Estimates, from a fitted model

# ML-estimated characteristic Debye temperature [kelvins]; ML-estimated room-temperature thermal conductivity [W/mK]; ML-estimated bulk modulus [GPa]
Mo<sub>4</sub>Ga<sub>19.76</sub>S<sub>1.24</sub> is 288 2.18 90
MnFeAs<sub>2</sub> is 331 5.0 69
VY<sub>2</sub> is 245 3.21 54
K<sub>2</sub>AgGaAs<sub>2</sub> (Cmce) is 209 1.10 29
Na<sub>2</sub>Mn<sub>2</sub>Sb<sub>2</sub>O is 216 1.82 37
TeFe<sub>0.95</sub>Sb<sub>0.96</sub>Bi<sub>0.04</sub> is 339 3.70 80
ZnNi<sub>3</sub>Sb is 288 22.8 140
Cs<sub>2</sub>TlSi<sub>3</sub> is 158 0.92 19
Ti3Al0.7Ga0.3 is 468 6.9 110
V<sub>4</sub>Re<sub>2</sub>Te<sub>8</sub> (R-3) is 168 2.02 41
Al5La3O12 is 576 6.8 150
Sr<sub>0.7</sub>Ca<sub>0.3</sub>SmCuO<sub>4</sub> is 429 2.86 130
TiReGe is 396 7.6 210
NaYSb₂S₆ is 235 0.89 33
Mo0.31Pt0.69 (Fm-3m) is 348 39.3 280
YbZn<sub>1.9</sub>Cd<sub>0.1</sub>Sb<sub>2</sub> (P-3m1) is 200 1.76 51